Machine-learning estimates, not calculations

NbIr₃(111) on top of NbRu(110) by ML-r2SCAN+rVV10 → W_sep 5.3 J m⁻²
Cu₂SnTe₃(010) on top of BaF₂(110) by ML-r2SCAN+rVV10 (remark: this method failed a lab check: work of separation) → W_sep 0.4 J m⁻²
Ni₃P(110) on top of LiPb(11-20) by ML-r2SCAN+rVV10 → W_sep 1.6 J m⁻²
monoclinic BiVO₄(010) on top of HfO₂(010) (Pbca) by ML-r2SCAN+rVV10 → W_sep 2.5 J m⁻²
Ta₃B₂(111) on top of Cr₃C(010) by ML-r2SCAN+rVV10 → W_sep 6.9 J m⁻²
Ti₂AlN(0001) on top of Pb(100) by ML-r2SCAN+rVV10 → W_sep 2.6 J m⁻²
CuScS₂(11-20) on top of cubic HfO₂(111) by ML-r2SCAN+rVV10 → W_sep 1 J m⁻²
HfB₂(10-11) on top of NdZn(111) by ML-r2SCAN+rVV10 → W_sep 2.8 J m⁻²
SrBiO₃(10-1) on top of SiB₃(010) by ML-r2SCAN+rVV10 → W_sep 3.1 J m⁻²
Tm₂O₃(110) on top of LaSF(001) by ML-r2SCAN+rVV10 → W_sep 0.8 J m⁻²
Cmcm NiB(111) on Pnnm NiSb2(110) by ML-r2SCAN+rVV10 → W_sep 2.2 J m⁻²
YSi(111) on top of AgYTe₂(100) by ML-r2SCAN+rVV10 (remark: this method failed a lab check: work of separation) → W_sep 1 J m⁻²
TmTl(111) on top of NiSb(0001) by ML-r2SCAN+rVV10 → W_sep 2.9 J m⁻²
MgCu₂(110) on top of ScRh₃(111) by ML-r2SCAN+rVV10 → W_sep 3.3 J m⁻²
ZrS₂(0001) on top of SiO₂(101) (P4₁2₁2) by ML-r2SCAN+rVV10 → W_sep 1.3 J m⁻²
NbTe₂(10-1) on top of Ag(110) by ML-r2SCAN+rVV10 → W_sep 0.8 J m⁻²
Tc(10-11) on top of Mo(110) by ML-r2SCAN+rVV10 → W_sep 5.6 J m⁻²
P21/m Nb2Se3(10-1) on Fm-3m NaH(100) by ML-r2SCAN+rVV10 (remark: this method failed a lab check: work of separation) → W_sep 0.6 J m⁻²
NaYS₂(10-14) on top of KNbO₃(100) by ML-r2SCAN+rVV10 → W_sep 0.5 J m⁻²
Sc₂Te₃(001) on top of LiZnP(110) by ML-r2SCAN+rVV10 → W_sep 1 J m⁻²
NiB(110) on top of NaYS₂(10-14) by ML-r2SCAN+rVV10 (remark: this method failed a lab check: work of separation) → W_sep 1.6 J m⁻²
Cu(111) on top of Sr₂PdO₃(001) by ML-r2SCAN+rVV10 (remark: this method failed a lab check: work of separation) → W_sep 0.8 J m⁻²
Lu(0001) on top of TlSbTe₂(0001) by ML-r2SCAN+rVV10 (remark: this method failed a lab check: work of separation) → W_sep 1.7 J m⁻²
Bi(01-12) on top of BaSe₃(001) by ML-r2SCAN+rVV10 (remark: this method failed a lab check: work of separation) → W_sep 0.4 J m⁻²
TiC(100) on top of YH₂(111) by ML-r2SCAN+rVV10 → W_sep 2.3 J m⁻²
NbAs(001) on top of SrZnF₄(001) by ML-r2SCAN+rVV10 (remark: this method failed a lab check: work of separation) → W_sep 1.5 J m⁻²
Fddd TiSi2(010) on Fm-3m ScSb(100) by ML-r2SCAN+rVV10 → W_sep 1.5 J m⁻²
I-42m Cu2ZnGeSe4(101) on Fm-3m LiBr(100) by ML-r2SCAN+rVV10 → W_sep 0.2 J m⁻²
CuS₂(110) on top of Cd(10-10) by ML-r2SCAN+rVV10 → W_sep 1 J m⁻²
TaMoN(001) on top of K₂SnCl₆(100) by ML-r2SCAN+rVV10 (remark: this method failed a lab check: work of separation) → W_sep 0.4 J m⁻²
ZrSi₂(001) on top of PdCu₃(100) by ML-r2SCAN+rVV10 → W_sep 3.3 J m⁻²
Cu₃Au(111) on top of LaZn₅(0001) by ML-r2SCAN+rVV10 → W_sep 3.1 J m⁻²